crystal; symmetry; case; functional; remark; result
Fm-3m SrO(100)/Pm-3m TlCl(110) stack; -; -; ML-r2SCAN+rVV10 with HSE06 band edges; -; valence offset (film less substrate) -0.11 eV
Sc in Co at 650 K; -; -; ML-r2SCAN; -; free energy of segregation to grain boundaries -0.79 eV
AmI2; No. 62; -; ML-r2SCAN+rVV10; -; mean electron mass 0.63 electron masses
BaBi2S4; No. 166; -; ML-r2SCAN+rVV10; -; predicted band gap 1.26 eV
1L WSi2N4/TiS2 interface; -; -; ML-r2SCAN+rVV10 with HSE06 band edges; this method failed a lab check; electron barrier 2.38 eV
Mn2GaSi2; No. 194; (10-10) surface; ML-r2SCAN; -; adsorption energy of S by r2SCAN -1.46 eV
amorphous Si0.71B0.25La0.04O1.855; -; -; ML-r2SCAN+rVV10; a learned potential made the glass; Young's modulus 51.2 GPa
Sr2Zr3Si4; No. 14; (30-2) surface; ML-r2SCAN+rVV10; -; work function 3.11 eV